Calculated results with some random noise added

Task: estimate the approximate DFT-HSE06 result for Sn on In's site next to a vacancy of O in bixbyite In2O3 in Ia-3.
Answer: ε(+3/+1) − Ev 2.14 eV

Task: estimate the approximate DFT-r2SCAN result for Cl migration by the interstitial mechanism in GeO2 in P42/mnm (rutile, charge -1) (remark: In r2SCAN a form with the displaced host atom further from the guest, or the host further rearranged, lies up to 0.3 eV below the lowest compact form).
Answer: migration energy along [0 0 1] 0.17 eV